Estimated by a model fitted to DFT

When a defect pair of Si replacing Ga and Hf replacing Ga in β-Ga$_2$O$_3$ (C2/m, No. 12) is calculated with estimated DFT-HSE06, the E$_{bind}$ (positive if bound) for Fermi level at the host's own trapped hole's level is -0.28 eV.